Cd4ZnS5 in R3m, H_i defect, in the growth regime where the defect forms most readily / ML-r2SCAN with HSE06 band edges (remark: further charges may be stable) / defect formation energy with E_F halfway between the VBM and CBM 1.19 eV
magnesium metastannate in R-3, Y_Sn defect / an ML model of the study of a defect (r2SCAN, against HSE06's band edges, with one trapped carrier's self-interaction removed) (remark: further charges may be stable) / E_form (mid-gap Fermi level, growth conditions favoring the defect) 1.79 eV
Mg2HgCdSe4 in I-4, interstitial H, in the growth that favours it most / ML-r2SCAN+rVV10 with HSE06 band edges (remark: further charges may be stable) / defect formation energy with E_F halfway between the VBM and CBM 1.25 eV
LiNiHgGeS4 in I-4, Hg on Li's site, in the growth that favours it most / ML-r2SCAN with HSE06 band edges (remark: further charges may be stable) / defect formation energy with E_F halfway between the VBM and CBM 0.13 eV
NaSnP in P63mc, Si_P defect / an ML model of the study of a defect (r2SCAN+rVV10, against HSE06's band edges) (remark: further charges may be stable) / E_form (mid-gap Fermi level, growth conditions favoring the defect) 0.72 eV
PbSnTe2 in R-3m, interstitial Cl / an ML model of the study of a defect (r2SCAN+rVV10, against HSE06's band edges) (remark: further charges may be stable) / E_form (mid-gap Fermi level, growth conditions favoring the defect) 1.61 eV
Ba2In5P5 in Pnma, Se on P's site, in the growth that favours it most / ML-r2SCAN+rVV10 with HSE06 band edges (remark: further charges may be stable) / defect formation energy with E_F halfway between the VBM and CBM 1.08 eV
Ta2FePtSn2 in I-42d, substitutional vanadium on the tin site, in the growth regime where the defect forms most readily / ML-r2SCAN with HSE06 band edges (remark: further charges may be stable) / defect formation energy with E_F halfway between the VBM and CBM 2.34 eV
zinc silicon phosphide in I-42d, Se_P defect, in the growth regime where the defect forms most readily / ML-r2SCAN with HSE06 band edges (remark: further charges may be stable) / defect formation energy with E_F halfway between the VBM and CBM 0.66 eV
Zn2Si2As3P in C2, Bi on Si's site, in the growth that favours it most / ML-r2SCAN with HSE06 band edges (remark: further charges may be stable) / defect formation energy with E_F halfway between the VBM and CBM 1.69 eV
Sr2BN2F in Pnma, Li_Sr defect, in the growth regime where the defect forms most readily / ML-r2SCAN with HSE06 band edges (remark: further charges may be stable) / defect formation energy with E_F halfway between the VBM and CBM 1.70 eV
Ba2ZnGe2O7 in P-421m, Al_Ge defect, in the growth regime where the defect forms most readily / ML-r2SCAN with HSE06 band edges (remark: further charges may be stable) / defect formation energy with E_F halfway between the VBM and CBM 0.63 eV